Machine-learning estimates, not calculations

| compound | theory | remark | work of interfacial separation [J/m²] |
|---|---|---|---|
| HfMo2 (111) deposited on TbMg (111) | ML-r2SCAN+rVV10 | - | 3.77 |
| P42/mnm TaO2(100) on I4/mmm ZrAl3(001) | ML-r2SCAN+rVV10 | - | 2.01 |
| P-3m1 HfTe2(0001) on C2/m Ti8Se3(001) | ML-r2SCAN+rVV10 | - | 1.18 |
| YPt3 (100) deposited on YMg (100) | ML-r2SCAN+rVV10 | - | 4.51 |
| SrMg (110) deposited on SrS2 (001) | ML-r2SCAN+rVV10 | this method failed a lab check: work of separation | 2.46 |
| YI3 (0001) deposited on PbTi3O7 (001) | ML-r2SCAN+rVV10 | - | 0.27 |
| NdPt2 (100) deposited on HfC (100) | ML-r2SCAN+rVV10 | - | 2.48 |
| P63/mcm Hf5Si3(10-10) on F-43m HoNiSb(110) | ML-r2SCAN+rVV10 | this method failed a lab check: work of separation | 2.83 |
| In (101) deposited on NbP (001) | ML-r2SCAN+rVV10 | - | 2.86 |
| Ti3Al (10-10) deposited on Y2BiO2 (103) | ML-r2SCAN+rVV10 | - | 2.4 |
| Ge2ON2 (110) deposited on Bi2SiO5 (100) | ML-r2SCAN+rVV10 | - | 2.16 |
| P4/nmm LaOF(101) on R-3m GaGeTe(0001) | ML-r2SCAN+rVV10 | - | 0.38 |
| Y5Si3 (0001) deposited on BaMg2Bi2 (0001) | ML-r2SCAN+rVV10 | this method failed a lab check: work of separation | 2.16 |
| Pm-3m RuAl(110) on Pm-3m Ti3InN(111) | ML-r2SCAN+rVV10 | - | 4.45 |
| Pm-3m TmAu(110) on Amm2 BaTiO3(010) | ML-r2SCAN+rVV10 | this method failed a lab check: work of separation | 1.83 |
| LaZn (100) deposited on MgAu (110) | ML-r2SCAN+rVV10 | - | 2.03 |